Crystal	Space group	Theory	Occupied surface-state energy relative to the VBM [eV]
dicalcium manganate(100) slab	I4/mmm, no. 139	ML-r2SCAN+U	0.50